Surrogate-model predictions for possibly hypothetical materials (not calculations):

The (101) face of LuS2 in Pnma, orthorhombic was studied in ML-r²SCAN, where its VBM depth below vacuum equals 5.4 eV. Within ML-r²SCAN, the (001) face of Na3AgSn2O6 in C2/m, monoclinic is found to have a VBM depth below vacuum of 2.8 eV. Within ML-r²SCAN, the (0001) face of YMg3AsP2 in P63/mmc, hexagonal is found to have a VBM depth below vacuum of 3.8 eV. Within ML-r²SCAN, the (010) surface of Zn2SnSiN4 in Pna21 is found to have a VBM depth below vacuum of 5.4 eV. The (001) face of KTl2PaF8 in I-4m2, tetragonal was studied in ML-r²SCAN, where its VBM depth below vacuum equals 6.7 eV. Within ML-r²SCAN, the (1-10) face of Sr4Y2Ho2Bi2RuO18 in P1, triclinic (remark: 4f levels left out) is found to have a VBM depth below vacuum of 4.8 eV. Within ML-r2SCAN+rVV10, the (10-1) face of Na2LaAcS4 in P2/m, monoclinic is found to have a VBM depth below vacuum of 5.1 eV. The (112) face of Li7Be2Zn2As4P11 in I-42d, tetragonal was studied in ML-r²SCAN, where its VBM depth below vacuum equals 4.5 eV. The (131) surface of CaTiO3 in Cmcm was studied in ML-r²SCAN, where its VBM depth below vacuum equals 5.7 eV. Within ML-r2SCAN+rVV10, the (0001) face of CaSc2Te4 in R-3m, rhombohedral is found to have a VBM depth below vacuum of 5.9 eV. The (0001) face of CdTi(BO3)2 in R-3, rhombohedral was studied in ML-r²SCAN, where its VBM depth below vacuum equals 6.0 eV. Within ML-r²SCAN, the (11-24) face of calcium oxide in P63/mmc, hexagonal is found to have a VBM depth below vacuum of 3.9 eV.